# Predictions of a model fitted to DFT (not simulated directly)

With ML-r²SCAN with HSE06 band edges, we obtain for neodymium on the tungsten site in orthorhombic Nd2WO6 (space group Pmn21, #31) (remark: further charges may be stable; 4f levels left out) an ε(+/0) − Ev of 1.1 eV.
Calculations on a hydrogen interstitial defect in monoclinic Sc2Te3 (space group C2/m, #12) with ML-hybrid DFT (HSE06) (remark: further charges may be stable) yield an ε(+/0) − Ev of 0.5 eV.
With ML-hybrid DFT (HSE06), we obtain for a tantalum interstitial in monoclinic LuTaO4 (space group C2/c, #15) (remark: further charges may be stable) an ε(+/0) − Ev of 4.5 eV.
Calculations on a technetium-on-antimony substitution in cubic Na3SbO3 (space group I-43m, #217) with ML-r²SCAN with HSE06 band edges (remark: further charges may be stable) yield an ε(+/0) − Ev of 1.7 eV.
Calculations on an oxygen interstitial in tetragonal Sr2CaSb6O18 (space group P-4m2, #115) with ML-DD-RSH-CAM (remark: further charges may be stable) yield an ε(+/0) − Ev of 2.9 eV.
Calculations on V on Ti's site in Ti(SeS3)2 (space group P21/c) with ML-r²SCAN with HSE06 band edges (remark: further charges may be stable) yield an ε(+/0) − Ev of 0.4 eV.
Calculations on a samarium-on-cadmium substitution in orthorhombic ordered CdTe0.25S0.75 (space group Pmn21, #31) with ML-r²SCAN+rVV10 with HSE06 band edges (remark: further charges may be stable; 4f levels left out) yield an ε(+/0) − Ev of 1.8 eV.
With ML-r²SCAN with HSE06 band edges, we obtain for a missing antimony atom in tetragonal InSb4F13 (space group I-4, #82) (remark: further charges may be stable) an ε(+/0) − Ev of 1.3 eV.
Calculations on a europium-on-mercury substitution in tetragonal AgCuHgSiS4 (space group I-4, #82) with ML-r²SCAN with HSE06 band edges (remark: further charges may be stable) yield an ε(+/0) − Ev of 0.5 eV.
Calculations on O vacancy in MgSe2O5 (space group Pbcn) with ML-hybrid DFT (HSE06) (remark: further charges may be stable) yield an ε(+/0) − Ev of 1.6 eV.
With ML-hybrid DFT (HSE06), we obtain for a missing germanium atom in monoclinic Bi2Ge2O7 (space group C2/m, #12) (remark: further charges may be stable) an ε(+/0) − Ev of 0.8 eV.
With ML-hybrid DFT (HSE06), we obtain for selenium on the calcium site in rhombohedral CaGeSe2 (space group R-3m, #166) (remark: further charges may be stable) an ε(+/0) − Ev of 0.3 eV.
Calculations on a hydrogen-on-oxygen substitution in monoclinic ZnAs2O4 (space group P21/c, #14) with ML-r²SCAN+rVV10 with HSE06 band edges (remark: further charges may be stable) yield an ε(+/0) − Ev of 2.9 eV.
Calculations on a barium-on-strontium substitution in triclinic Sr2InGaO5 (space group P1, #1) with ML-r²SCAN with HSE06 band edges (remark: further charges may be stable) yield an ε(+/0) − Ev of 0.4 eV.
With ML-r²SCAN with HSE06 band edges, we obtain for an aluminum-on-zinc substitution in orthorhombic Zn2BeO3 (space group Imm2, #44) (remark: further charges may be stable) an ε(+/0) − Ev of 3.5 eV.
Calculations on germanium on the manganese site in tetragonal Mn3Be2Ge4O16 (space group P4/m, #83) with ML-DD-RSH-CAM (remark: further charges may be stable) yield an ε(+/0) − Ev of 1.3 eV.
With ML-r²SCAN+rVV10 with HSE06 band edges, we obtain for a neodymium-on-magnesium substitution in monoclinic ordered MgSiAs1.5P0.5 (space group C2, #5) (remark: further charges may be stable; 4f levels left out) an ε(+/0) − Ev of 1.7 eV.
With ML-r²SCAN with HSE06 band edges, we obtain for an antimony-on-germanium substitution in orthorhombic Ca2Ge (space group Pnma, #62) (remark: further charges may be stable) an ε(+/0) − Ev of 0.7 eV.
Calculations on sulfur on the scandium site in rhombohedral LiZn2ScS4 (space group R3m, #160) with ML-hybrid DFT (HSE06) (remark: further charges may be stable) yield an ε(+/0) − Ev of 0.8 eV.
Calculations on a fluorine-on-oxygen substitution in tetragonal ordered Sr0.5Ca0.5O (space group P4/nmm, #129) with ML-r²SCAN+rVV10 with HSE06 band edges (remark: further charges may be stable) yield an ε(+/0) − Ev of 4.9 eV.
With ML-r²SCAN+rVV10 with HSE06 band edges, we obtain for an oxygen interstitial in tetragonal ZnGa2O4 (space group I-4, #82) (remark: further charges may be stable) an ε(+/0) − Ev of 1.2 eV.
With ML-hybrid DFT (HSE06), we obtain for a missing ruthenium atom in tetragonal Sc2RuPdBi2 (space group I-42d, #122) (remark: further charges may be stable) an ε(+/0) − Ev of 0.4 eV.
With ML-DD-RSH-CAM, we obtain for Mn on In's site in CuInSiS4 (space group I-4) (remark: further charges may be stable) an ε(+/0) − Ev of 0.2 eV.
Calculations on In on Sb's site in InSb (space group P63mc) with ML-r²SCAN+rVV10 with HSE06 band edges (remark: further charges may be stable) yield an ε(+/0) − Ev of 0.0 eV.